Machine-learning estimates, not calculations

- Pnma SrSnO$_3$(010) with a P$\bar{4}$3m Cu$_3$TaTe$_4$(110) overlayer: ML-r2SCAN+rVV10 work of separation 0.6 J/m²
- Fm$\bar{3}$m YN(100) with an Im$\bar{3}$m Ta(110) overlayer: ML-r2SCAN+rVV10 (remark: this method failed a lab check: work of separation) work of separation 2.38 J/m²